ML-r2SCAN+rVV10 gives amorphous Si49Ag27Zr24 oxide (remark: a learned potential made the glass) an energy of formation ΔEf of -2.76 eV per atom.

ML-r2SCAN+rVV10 gives amorphous In66Ga25Hf9 oxide (remark: a learned potential made the glass) an energy of formation ΔEf of -2.03 eV per atom.

ML-r2SCAN+rVV10 gives a-Ti–Ga–Te (38 at.% Ti, 19 at.% Ga and 43 at.% Te) (remark: a learned potential made the glass) an energy of formation ΔEf of -0.37 eV per atom.

ML-r2SCAN+rVV10 predicts that a-Ge–Sb–Se (32 at.% Ge, 33 at.% Sb and 35 at.% Se) (remark: a learned potential made the glass) has an energy of formation ΔEf of -0.02 eV per atom.

ML-r2SCAN+rVV10 predicts that a-SnAlZnHfOx (Sn:Al:Zn:Hf = 69:13:11:7) (remark: a learned potential made the glass) has an energy of formation ΔEf of -2.04 eV per atom.

ML-r2SCAN+rVV10 predicts that a-SiAlTiZnOx (Si:Al:Ti:Zn = 38:23:21:18) (remark: a learned potential made the glass) has an energy of formation ΔEf of -2.89 eV per atom.

ML-r²SCAN gives amorphous Ti–Y–Cu alloy (42 at.% Ti, 36 at.% Y and 22 at.% Cu) (remark: a learned potential made the glass) an energy of formation ΔEf of 0.10 eV per atom.

ML-r2SCAN+rVV10 predicts that amorphous Ta56Si22Ba22 oxide (remark: a learned potential made the glass) has an energy of formation ΔEf of -3.12 eV per atom.

ML-r2SCAN+rVV10 gives amorphous indium yttrium oxide (In₀.₆₅Y₀.₃₅O₁.₅) (remark: a learned potential made the glass) an energy of formation ΔEf of -2.49 eV per atom.

ML-r2SCAN+rVV10 predicts that amorphous Zr55W45 oxide (remark: a learned potential made the glass) has an energy of formation ΔEf of -2.92 eV per atom.

ML-r2SCAN+rVV10 gives amorphous C67Si20H13 at 2.582 g/cm³ (remark: a learned potential made the glass) an energy of formation ΔEf of 0.42 eV per atom.

ML-r2SCAN+rVV10 predicts that a-TiLaNbZrOx (Ti:La:Nb:Zr = 75:11:9:5) (remark: a learned potential made the glass) has an energy of formation ΔEf of -3.36 eV per atom.

ML-r2SCAN+rVV10 predicts that amorphous Si64B24Mg12 oxynitride with 22% N (remark: a learned potential made the glass) has an energy of formation ΔEf of -2.40 eV per atom.

ML-r2SCAN+rVV10 gives a-TaAlBaOx (Ta:Al:Ba = 48:32:20) (remark: a learned potential made the glass) an energy of formation ΔEf of -3.18 eV per atom.

ML-r2SCAN+rVV10 predicts that a-Ga–Ge–Se (20 at.% Ga, 27 at.% Ge and 53 at.% Se) (remark: a learned potential made the glass) has an energy of formation ΔEf of -0.33 eV per atom.

ML-r2SCAN+rVV10 predicts that amorphous Sn64Hf25Li11 oxide (remark: a learned potential made the glass) has an energy of formation ΔEf of -2.30 eV per atom.

ML-r2SCAN+rVV10 gives amorphous S86Ge14 oxide (remark: a learned potential made the glass) an energy of formation ΔEf of -1.67 eV per atom.

ML-r²SCAN gives amorphous Fe–Co–B alloy (52 at.% Fe, 29 at.% Co and 19 at.% B) (remark: a learned potential made the glass) an energy of formation ΔEf of 0.02 eV per atom.

ML-r²SCAN predicts that amorphous Fe–Si–B alloy (73 at.% Fe, 15 at.% Si and 12 at.% B) (remark: a learned potential made the glass) has an energy of formation ΔEf of -0.04 eV per atom.

ML-r2SCAN+rVV10 predicts that amorphous strontium phosphorus oxide (P/(Sr+P) = 0.09) (remark: a learned potential made the glass) has an energy of formation ΔEf of -2.98 eV per atom.

ML-r2SCAN+rVV10 gives a-BKZrAlOx (B:K:Zr:Al = 54:20:16:10) (remark: a learned potential made the glass) an energy of formation ΔEf of -2.80 eV per atom.

ML-r²SCAN gives amorphous Fe–Nb–B alloy (60 at.% Fe, 7 at.% Nb and 33 at.% B) (remark: a learned potential made the glass) an energy of formation ΔEf of -0.05 eV per atom.

ML-r²SCAN predicts that amorphous Fe63B18C12Co7 (remark: a learned potential made the glass) has an energy of formation ΔEf of 0.12 eV per atom.

ML-r2SCAN+rVV10 predicts that amorphous Si15Ga7Te36S42 (remark: a learned potential made the glass) has an energy of formation ΔEf of -0.36 eV per atom.